Output of a DFT surrogate for real and hypothetical materials (not simulated directly):

Compound & Space group & Theory & CIE L* \\
\hline
Ba$_4$Al$_{23}$Cu$_3$Rh$_4$ & Cm & ML-r2SCAN & 80.2 \\
Ba$_9$Al$_5$O$_5$ & P4/n & ML-r2SCAN & 67.5 \\
La$_5$Y$_2$Al$_8$Ag & P$\bar{4}$3m & ML-r2SCAN & 82.7 \\
Mg$_2$Zn$_5$Mn$_4$ & Immm & ML-r2SCAN & 83.4 \\